Estimates for ideal, clean interfaces

{"formula": "SnSe(010) [Cmcm] on a NdSF(001) substrate", "xc": "ML-predicted r²SCAN+rVV10", "interfacial work of separation [J/m²]": 0.36}
{"formula": "P4/nmm TmOI(001) on Cmc21 HfGeTe4(010)", "xc": "ML-predicted r²SCAN+rVV10", "interfacial work of separation [J/m²]": 0.2}
{"formula": "GaN(10−10) (wurtzite type) with a Rh(111) overlayer", "xc": "ML-predicted r²SCAN+rVV10", "remark": "this method failed its lab check", "interfacial work of separation [J/m²]": 2.52}
{"formula": "Pa-3 CuS2(110) on Fm-3m Al(100)", "xc": "ML-predicted r²SCAN+rVV10", "interfacial work of separation [J/m²]": 2.14}